According to ML-r2SCAN, IrCoZr2Sb2 in Pm has a bandgap pressure coefficient α_P of 4 meV/GPa.